strontium pyrovanadate (space group Fdd2, No. 43), strontium vacancy hopping, ion charge: 2, path: the easiest | ML-HSE06 on a learned potential's paths | migration barrier 1.32 eV
As4SiC4 (space group P63mc), As migration by the vacancy mechanism, charge: 3, path: the easiest | ML-HSE06 on a learned potential's paths | migration barrier 1.26 eV
NdCo4P (space group P6/mmm), Co migration by the vacancy mechanism, path: the easiest | ML-r²SCAN on a learned potential's paths | migration barrier 1.38 eV
Mn₅Sn₃Pt (space group P6₃/mcm, No. 193), platinum vacancy hopping, path: the easiest | ML-r²SCAN on a learned potential's paths | migration barrier 1.56 eV
Ba3Ge5Si (space group P31m), Ge migration by the vacancy mechanism, path: the easiest | ML-r²SCAN on a learned potential's paths | migration barrier 0.96 eV
DyEr7Zr4Ni8 (space group P3), Zr migration by the interstitial mechanism, path: the easiest | ML-r²SCAN on a learned potential's paths | migration barrier 0.68 eV
KUO₂(BrO₃)₃ (space group C2/c, No. 15), potassium vacancy hopping, ion charge: 1, path: the easiest | ML-HSE06 on a learned potential's paths | migration barrier 1.05 eV
La5Ta2O12 (space group C2/m), La migration by the vacancy mechanism, charge: 3, path: the easiest | ML-r²SCAN on a learned potential's paths | migration barrier 2.58 eV
BAlAs₂ (space group P4̄m2, No. 115), aluminum diffusing interstitially, ion charge: 3, path: the easiest | ML-HSE06 on a learned potential's paths | migration barrier 0.82 eV
Ag₂CdGeTe₄ (space group Pmn2₁, No. 31), silver vacancy hopping, ion charge: 1, path: the easiest | ML-r²SCAN on a learned potential's paths | migration barrier 0.63 eV
Ca6SnO8 (space group P63/m), Ca migration by the vacancy mechanism, charge: 2, path: the easiest | ML-r²SCAN on a learned potential's paths | migration barrier 0.94 eV
KCrSe₂ (space group Fd3̄m, No. 227), potassium diffusing interstitially, ion charge: 2, path: the easiest | ML-r²SCAN+rVV10 on a learned potential's paths | migration barrier 0.20 eV